Machine-learning estimates, not calculations

Formula; Theory; Remark; Work of separation [J/m²]
orthorhombic YGe(001)/Chevrel-phase Mo3Te4(10-11); ML-predicted r2SCAN+rVV10; -; 1.2
hexagonal MoN(11-20)/rhombohedral Ba3As2O8(0001); ML-predicted r2SCAN+rVV10; this method failed a lab check: work of separation; 1.4